NbRh contact on diamond(110) by ML-r²SCAN with HSE06 band edges (remark: this method failed a lab check) -> n-SBH 4.3 eV